Learned estimates of DFT results for known or invented materials (not first-principles results):

| formula | symmetry | system | method | remark | defect formation energy of the +1 charge state for E_F at the valence band edge [eV] |
|---|---|---|---|---|---|
| Ag1 As1 Ga2 Se2 | I-4m2, no. 119 | gallium-site silicon (Si_Ga), defect formation energy minimized over growth conditions | ML-r²SCAN+rVV10 with HSE06 band edges | further charges may be stable | 0.0 |
| ordered Sn0.75Ge0.25Se | Pm, no. 6 | selenium-site phosphorus (P_Se), defect formation energy minimized over growth conditions | ML-r²SCAN+rVV10 with HSE06 band edges | further charges may be stable | 1.5 |
| beta-beryllia | - | oxygen-site chlorine (Cl_O), defect formation energy minimized over growth conditions | ML-r²SCAN with HSE06 band edges | further charges may be stable | -1.9 |
| hafnium pyroarsenate | Pa-3, no. 205 | hydrogen in an interstitial position (H_i), defect formation energy minimized over growth conditions | ML-r²SCAN with HSE06 band edges | further charges may be stable | -2.5 |
| Ba2SrO3 | Immm | La on Sr's site, in the growth that favours it most | ML-r²SCAN with HSE06 band edges | further charges may be stable | -3.5 |
| ordered Ga0.125Al0.875N | Cm, no. 8 | nitrogen-site oxygen (O_N), defect formation energy minimized over growth conditions | ML-r²SCAN with HSE06 band edges | further charges may be stable | -2.0 |
| Ca2MgAs2 | Cmc21 | Co on Mg's site, in the growth that favours it most | ML-r²SCAN+rVV10 with HSE06 band edges | further charges may be stable | 0.8 |
| tellurium dioxide | Fdd2, no. 43 | tellurium-site iodine (I_Te), defect formation energy minimized over growth conditions | ML-r²SCAN with HSE06 band edges | further charges may be stable | -0.8 |